Values estimated by a neural network for materials that may not exist.

| formula | symmetry | system | method | remark | result |
|---|---|---|---|---|---|
| VGe₂/Ga₂AsSb(110) stack | - | - | ML-DFT-r2SCAN | - | areal energy density of the interface 1.01 J/m2 |
| SiN₂S₃O₁₄ | P321, trigonal | - | ML-DFT-r2SCAN | - | static relative permittivity 5.32 |
| SrSc₂ZnO₅ | I4/mcm, tetragonal | (101) slab | ML-r2SCAN+rVV10 | - | specific surface energy 1.45 J/m2 |
| PbHf₂GeTe₂ | P6₃/mmc, hexagonal | - | ML-DFT-PBEsol | - | room-temperature resistivity 36.3 μΩ-cm |
| Co₁₀H₈Cl₄O₆Pt | C2/c, monoclinic | nitrogen incorporated on the oxygen sublattice (N_O) | ML-DFT-HSE06 | further charges may be stable | acceptor ionization energy (0/−) 1.15 eV |
| NiW on amorphous Al2O3 with 2 O/nm² between them | - | - | ML-DFT-r2SCAN | a learned potential made the glass | work of separation W_sep without relaxation 2.10 J/m2 |
| K2UTeO7 | Ama2 | - | ML-DFT-HSE06 | - | high-frequency dielectric constant 3.31 |
| C2/m Ni₃Sn₄(001)/I4/m Ba₂CaWO₆(001) | - | - | ML-r2SCAN+rVV10 | this method failed a lab check | work of separation W_sep 1.14 J/m2 |